A fitted model's guesses for materials that may not exist

ML-r2SCAN with HSE06's shift gives amorphous 83TiO2–17Nb2O5 (mol%) (remark: a learned potential made the glass; this method failed a lab check) a predicted Tauc gap of 4.04 eV.
ML-r2SCAN with HSE06's shift predicts that a-Zr0.47Hf0.44Ti0.09O1.556N0.296 (remark: a learned potential made the glass; this method failed a lab check) has a predicted Tauc gap of 3.64 eV.
ML-r2SCAN with HSE06's shift predicts that amorphous 57.3SiO2–17Al2O3–16.4ZnO–9.4BaO (mol%) (remark: a learned potential made the glass; this method failed a lab check) has a predicted Tauc gap of 5.44 eV.
ML-r2SCAN with HSE06's shift gives amorphous Sb16Ge30Se54 (remark: a learned potential made the glass; this method failed a lab check) a predicted Tauc gap of 1.06 eV.
ML-r2SCAN with HSE06's shift predicts that a-Sn23Te77 (remark: a learned potential made the glass; this method failed a lab check) has a predicted Tauc gap of 0.28 eV.
ML-r2SCAN with HSE06's shift gives amorphous Sc65W35 oxide (remark: a learned potential made the glass; this method failed a lab check) a predicted Tauc gap of 4.30 eV.
ML-r2SCAN with HSE06's shift predicts that amorphous Ge35Sb13S52 (remark: a learned potential made the glass; this method failed a lab check) has a predicted Tauc gap of 1.11 eV.
ML-r2SCAN with HSE06's shift predicts that amorphous 62TeO2–38SrO (mol%) (remark: a learned potential made the glass; this method failed a lab check) has a predicted Tauc gap of 3.81 eV.
ML-r2SCAN with HSE06's shift gives a-Ga15In6Se79 (remark: a learned potential made the glass; this method failed a lab check) a predicted Tauc gap of 1.30 eV.
ML-r2SCAN with HSE06's shift gives amorphous Al57B26Si13Sr4 oxide (remark: a learned potential made the glass; this method failed a lab check) a predicted Tauc gap of 6.34 eV.
ML-r2SCAN with HSE06's shift gives amorphous 54.8ZrO2–37.6TiO2–7.5Bi2O3 (mol%) (remark: a learned potential made the glass; this method failed a lab check) a predicted Tauc gap of 4.05 eV.
ML-r2SCAN with HSE06's shift predicts that a-Si0.69Al0.31O0.222N1.082 (remark: a learned potential made the glass; this method failed a lab check) has a predicted Tauc gap of 4.68 eV.
ML-r2SCAN with HSE06's shift predicts that a-Al0.95Y0.05O1.186N0.209 (remark: a learned potential made the glass; this method failed a lab check) has a predicted Tauc gap of 5.00 eV.
ML-r2SCAN with HSE06's shift predicts that amorphous Nb57Ca30Mg13 oxynitride with 10% N (remark: a learned potential made the glass; this method failed a lab check) has a predicted Tauc gap of 4.04 eV.
ML-r2SCAN with HSE06's shift predicts that a-Ge23Se36Te41 (remark: a learned potential made the glass; this method failed a lab check) has a predicted Tauc gap of 0.97 eV.
ML-r2SCAN with HSE06's shift predicts that a-Mg0.89B0.11O0.422N0.422 (remark: a learned potential made the glass; this method failed a lab check) has a predicted Tauc gap of 2.86 eV.